MgSiAsP (I212121), Li on Mg's site; ML-r²SCAN with HSE06 band edges (remark: further charges may be stable); ε(0/1-) − Ev: 0.19 eV
amorphous Sn-Te-Ge (32 at.% Te and 22 at.% Ge, balance Sn); ML-r²SCAN+rVV10 (remark: a learned potential made the glass); elastic modulus: 34.5 GPa
In0.625Al0.375P/Al0.625Ga0.375As on GaAs(110); ML-HSE06 + spin-orbit coupling (remark: this method failed a lab check); conduction band discontinuity ΔEc (positive if higher in Al0.625Ga0.375As): 0.14 eV
Co13Ni17Ge2Pd2 (F-43m), Pd and Ge on each other's sites, charge: 0; ML-r2SCAN; swap energy ΔE_swap for two nearby atoms: 0.03 eV
Ir3ScSn2 (P-6m2, no. 187); ML-r2SCAN; estimated band-gap energy: 0.00 eV
AlN5Zr4 (R-3m, no. 166); ML-r2SCAN; estimated band-gap energy: 0.00 eV
Ca3BiSb (Pmmn), Ca vacancy, in the growth that favours it most; ML-r²SCAN with HSE06 band edges (remark: further charges may be stable); formation energy for EF in the middle of the band gap: 0.93 eV
CaAgP(10-10) on top of ZrSiO4(100); ML-r²SCAN+rVV10 with HSE06 band edges; valence band discontinuity ΔEv (positive if higher in CaAgP): 5.10 eV
interface between FeIr and HfSiO4; ML-r2SCAN (remark: a learned potential made the glass; this method failed a lab check); Φm,eff: 4.84 eV
KNaSnGeSb2 (P-1); ML-r²SCAN+rVV10; electron effective mass: 0.35 m0
amorphous silicon strontium aluminum oxide (Sr/(Si+Sr+Al) = 0.28, Al/(Si+Sr+Al) = 0.24); ML-r²SCAN+rVV10 (remark: a learned potential made the glass); energy of formation from the elements: -3.19 eV per atom
film of TiGe2(010) on trigonal GeO2(10-10); ML-r²SCAN+rVV10 (remark: this method failed a lab check); work of separation: 2.28 J m-2
Ac2CsP (R-3m, no. 166); ML-r2SCAN; estimated band-gap energy: 0.00 eV
AlO32W8Y7 (P1, no. 1); ML-PBEsol+U; static k value: 18.3
Co(0001) on PbWO4(101) (scheelite structure); ML-r²SCAN+rVV10 with HSE06 band edges; ΦBn: 1.88 eV
BiIn2La (P4/mmm, no. 123); ML-r²SCAN+rVV10; Drude plasma frequency: 6.13 eV
film of PtSi(011) on Rb2PtS2(001); ML-r²SCAN+rVV10 (remark: this method failed a lab check); work of separation: 0.57 J m-2
Y2Rh2Sn3 (C2/m); ML-r2SCAN; Drude plasma frequency: 3.71 eV
bilayer Bi2SeS2; ML-r²SCAN+rVV10 (remark: this method failed a lab check); work of separation: 0.273 J m-2
AgMoO8TeV (C2, no. 5); ML-HSE06; estimated band-gap energy: 3.16 eV
ZnAlAsS (Pca21), interstitial H, in the growth that favours it most; ML-r²SCAN with HSE06 band edges (remark: further charges may be stable); formation energy for EF in the middle of the band gap: 1.89 eV
film of MgF2(100) on Pb2O3(100); ML-r²SCAN+rVV10 (remark: this method failed a lab check); work of separation: 0.45 J m-2
Hf5Ge4 (Pnma); ML-r2SCAN (remark: without LO-TO splitting); maximum zone-center phonon frequency (no LO-TO splitting): 263 cm⁻¹
amorphous C-Zn (4 at.% Zn, balance C, 2.987 g/cm3); ML-r²SCAN+rVV10 (remark: a learned potential made the glass); elastic modulus: 605 GPa